Estimated by a model fitted to DFT

- orthorhombic Ca3VN3(100) deposited on columbite CaNb2O6(010): ML-estimated r2SCAN+rVV10 work of separation (WoS) 1.37 J/m^2
- cubic PtSn2(111) deposited on cubic Ge(110): ML-estimated r2SCAN+rVV10 (remark: this method failed a lab check: work of separation) work of separation (WoS) 1.33 J/m^2
- trigonal CaCd2As2(0001) deposited on trigonal Pd3P2S8(0001): ML-estimated r2SCAN+rVV10 work of separation (WoS) 0.19 J/m^2
- orthorhombic Hf3AlN(001) deposited on hexagonal YCu5(0001): ML-estimated r2SCAN+rVV10 work of separation (WoS) 3.13 J/m^2
- hexagonal AlN(11-20) deposited on cubic Rb3AuO(110): ML-estimated r2SCAN+rVV10 work of separation (WoS) 0.47 J/m^2
- Pm-3m YMg(110) on P-421c Pd4Se(100): ML-estimated r2SCAN+rVV10 work of separation (WoS) 4.15 J/m^2
- tetragonal Mn2Au(103) deposited on cubic BP(110): ML-estimated r2SCAN+rVV10 (remark: this method failed a lab check: work of separation) work of separation (WoS) 2.38 J/m^2
- P63/mmc NiAs(10-10) on F-43m ZnTe(110): ML-estimated r2SCAN+rVV10 (remark: this method failed a lab check: work of separation) work of separation (WoS) 0.52 J/m^2